# Neural-network predictions for known or invented materials

amorphous Nb36Si32Zr25Ti7 oxide by ML-r²SCAN+rVV10 (remark: a learned potential made the glass) -> modulus of elasticity 78 GPa
Fe3Rh [Pm-3n], (100) surface by an ML model of the study of adsorption in HSE06+D4 (starting from r²SCAN's structures) -> H adsorption energy (HSE06+D4) -0.8 eV
Bi2STe2 [C2/m] by ML-r²SCAN+D4 -> shear elastic modulus 12 GPa
In15CrSe16S8 [P1] by ML-r²SCAN+rVV10 -> E_f -0.6 eV atom⁻¹
hexagonal K3Sb(0001) deposited on tetragonal MgF2(100), coincidence cell 2 by ML-r²SCAN+rVV10 (remark: this method failed a lab check) -> work of separation W_sep 0.3 J/m2
MgCdS2 [P3m1], at 300 K by ML-DFT-r2SCAN -> lattice thermal conductivity κ_pure of isotopically pure material 13 W/mK
Rh-Ir-Pt compound Rh4Ir4Pt [I4/mmm] by ML-DFT-r2SCAN -> K0 330 GPa
Y2Zn2O5 (yttrium zinc oxide) [P2_1/c] by ML-DFT-r2SCAN -> r2SCAN-BTE orientationally averaged lattice thermal conductivity at room temperature in the isotopically pure limit 4 W/mK
La3MoS2Se3 [Amm2] by ML-DFT-r2SCAN (remark: without LO-TO splitting) -> highest optical phonon frequency at Γ 312 cm^-1
Cd8STe7 [F-43m], sulfur antisite on the cadmium site by ML-DFT-HSE06 (remark: further charges may be stable) -> (0/+) thermodynamic transition level above the valence band edge 0.2 eV
VNi3 on AlGaAs2(001) by ML-DFT-r2SCAN -> interfacial energy σ 1.0 J/m2
ZrS2 monolayer on a Td-WTe2 electrode by ML-r²SCAN+rVV10 -> rigid work of separation 0.3 J/m2
LaCoSnS5 (lanthanum cobalt tin sulfide) [C2/c] by ML-DFT-r2SCAN -> static dielectric constant 22
RuW/HfO2, with 2 interfacial O atoms per nm² by ML-DFT-r2SCAN (remark: a learned potential made the glass) -> unrelaxed work of adhesion 2.8 J/m2
Ag3Ga2NaO6Rb2 [Cmc2_1] by ML-DFT-r2SCAN -> E_f -1.3 eV atom⁻¹
Ba9B60O20 [P21] by ML-r²SCAN+U -> estimated Eg 0.4 eV
In4P3Sb [I-42m] by ML-r²SCAN+rVV10 -> K0 62 GPa
Sr3GaRhO6 (strontium gallium rhodium oxide) [R-3c] by ML-DFT-r2SCAN -> K0 129 GPa
BaSn2MnS5 (barium tin manganese sulfide) [I4/mcm], pair of Ba_Sn and Sn_Ba antisite defects, charge: 0 by ML-DFT-r2SCAN -> formation energy of a close antisite pair 0.6 eV
TaPt4Pd3 [I4/mmm] by ML-DFT-r2SCAN -> estimated Eg 0.0 eV
Ag2Cs2H3K3Nb2S10 [Fdd2] by ML-r²SCAN+rVV10 -> shear elastic modulus 8 GPa
F3Ga2N12Sb3 [Cc] by ML-r²SCANh -> high-frequency dielectric constant ε∞ 4.1
Th-Mn-Ru compound ThMn4Ru8 [I4/mmm] by ML-DFT-r2SCAN -> Drude plasma frequency 2.8 eV
Ba-Ni-W-Au compound Ba5Ni2WAu [Imm2], (110) slab by ML-DFT-r2SCAN -> meta-GGA (r2SCAN) adsorption energy for *H -0.7 eV